Machine-learning estimates, not calculations

1. disilicon dinitride oxide in Cmc2_1, No. 36, complex of Fe replacing Si and W replacing Si (Fe_Si–W_Si): ML-HSE06 (remark: shallow levels aren't counted) trap level E_t − E_v (0/-) 3.63 eV